Surrogate-model predictions

- Sr(111) on La2SiO5(−101) (X1 oxyorthosilicate structure): ML-estimated r²SCAN+rVV10 (remark: this method failed a lab check: a work of adhesion's change between two substrates) reversible work per unit area to separate the interface into two free surfaces 0.75 J/m²
- Y(0001) on Si-ended Mo3Si(110) (A15 structure): ML-estimated r²SCAN+rVV10 (remark: this method has passed no lab check, and failed one on pairs that react) reversible work per unit area to separate the interface into two free surfaces 3.18 J/m²
- rhombohedral Sr3V2O8 (0001)/orthorhombic GdScO3 (110): ML-estimated r²SCAN+rVV10 work per unit area to separate the interface into two free surfaces 1.36 J/m²
- tetragonal FePt (101)/hexagonal MoN (10-10): ML-estimated r²SCAN+rVV10 work per unit area to separate the interface into two free surfaces 2.9 J/m²
- P-62m Pd2Si(0001) on I4/mcm CoSn2(100): ML-estimated r²SCAN+rVV10 work per unit area to separate the interface into two free surfaces 2.27 J/m²
- Pm-3m SrMg(110) on P-3m1 Pr2O2S(0001): ML-estimated r²SCAN+rVV10 (remark: this method failed a lab check: work of separation) work per unit area to separate the interface into two free surfaces 0.83 J/m²
- I4/mmm Pa(101) on Cmcm Nb2B3(010): ML-estimated r²SCAN+rVV10 work per unit area to separate the interface into two free surfaces 4.42 J/m²
- cubic Na (100)/hexagonal Hf2S (0001): ML-estimated r²SCAN+rVV10 work per unit area to separate the interface into two free surfaces 1.52 J/m²